Estimated by a model fitted to DFT

{"formula": "monoclinic HfO2", "sg": "P21/c", "case": "interstitial F next to interstitial N", "xc": "ML-predicted HSE", "pair binding energy (E_F = E_v + E_g/2, isolated defects minus complex) [eV]": 0.41}